Predictions of a model fitted to DFT (not simulated directly).

a-Se$_{0.65}$Si$_{0.35}$ | ML-r2SCAN+D3 (remark: a learned potential made the glass) | energy of formation per atom -0.39 eV/atom
amorphous S69Ti31 oxide | ML-r2SCAN (remark: a learned potential made the glass) | energy of formation per atom -2.22 eV/atom
amorphous As61La22Ta17 oxide | ML-r2SCAN (remark: a learned potential made the glass) | energy of formation per atom -2.47 eV/atom
a-Sb$_{0.55}$S$_{0.31}$Ga$_{0.07}$Al$_{0.07}$ | ML-r2SCAN+D3 (remark: a learned potential made the glass) | energy of formation per atom -0.27 eV/atom